# Properties predicted by machine learning for possibly hypothetical materials

Na2LiP (space group P63/mmc); ML-r²SCAN; hole DOS effective mass 3.64 m_0
BeSc$_2$Se$_4$ (space group Fd$\bar{3}$m, no. 227); ML-r²SCAN; hole DOS effective mass 1.27 m_0
Rb$_4$CsPu$_3$O$_{12}$ (space group Im$\bar{3}$m, no. 229); ML-r²SCAN; hole DOS effective mass 2.91 m_0
In$_2$NiHfO$_6$ (space group R3, no. 146); ML-r2SCAN+U; hole DOS effective mass 12.5 m_0
C$_{10}$H$_{14}$F$_6$Cl$_2$O$_4$V$_2$ (space group P$\bar{1}$, no. 2); ML-r2SCAN+rVV10; hole DOS effective mass 15.1 m_0
CaBeGa6O11 (space group P3121); ML-r²SCAN; hole DOS effective mass 11.1 m_0
Ce$_2$Lu$_2$Nb$_2$O$_{11}$ (space group I$\bar{4}$2d, no. 122); ML-r²SCAN; hole DOS effective mass 16.5 m_0
Cs$_2$KFeO$_3$ (space group C2/m, no. 12); ML-r²SCAN; hole DOS effective mass 14.8 m_0
BaMn$_2$(P$_2$O$_7$)$_2$ (space group C2/c, no. 15); ML-r2SCAN+U; hole DOS effective mass 5.6 m_0
Sr$_6$Hf$_3$ZrNp$_2$O$_{18}$ (space group C2/c, no. 15); ML-r²SCAN; hole DOS effective mass 15.8 m_0
CdAl$_2$S$_3$Se (space group P1, no. 1); ML-r2SCAN+rVV10; hole DOS effective mass 3.9 m_0
Ca(NH3)2Cl2 (space group C2/m); ML-r2SCAN+rVV10; hole DOS effective mass 3.64 m_0
Ba$_3$P$_4$ (space group Fdd2, no. 43); ML-r2SCAN+rVV10; hole DOS effective mass 1.96 m_0
Co2Ge3PdCl12 (space group C2); ML-r2SCAN+U+rVV10; hole DOS effective mass 4.8 m_0
Li$_2$AuPS$_4$ (space group P2$_1$/c, no. 14); ML-r²SCAN; hole DOS effective mass 1.49 m_0
SrSeO$_4$ (space group Cmce, no. 64); ML-r²SCAN; hole DOS effective mass 7.0 m_0